1. GaAg–a-ZrO2 interface: ML-r2SCAN (remark: a learned potential made the glass; this method failed a lab check) effective work function 3.95 eV
2. crystalline Hf3ScN4 on amorphous ZrO2 with 4.5 O/nm² between them: ML-r2SCAN (remark: a learned potential made the glass; this method failed a lab check) effective work function 3.79 eV
3. HfSi–a-HfSiO4 interface: ML-r2SCAN (remark: a learned potential made the glass; this method failed a lab check) effective work function 3.97 eV
4. BaGa on amorphous ZrO2: ML-r2SCAN (remark: a learned potential made the glass; this method failed a lab check) effective work function 3.53 eV